{"formula": "Ru (elemental ruthenium)", "sg": "P6_3/mmc, No. 194", "case": "dilute Ta dopant", "xc": "ML-r²SCAN", "solution enthalpy referenced to the pure solute element [eV]": -0.7}
{"formula": "Au (gold)", "sg": "Fm-3m, No. 225", "case": "dilute Ga dopant", "xc": "ML-r²SCAN", "solution enthalpy referenced to the pure solute element [eV]": -0.2}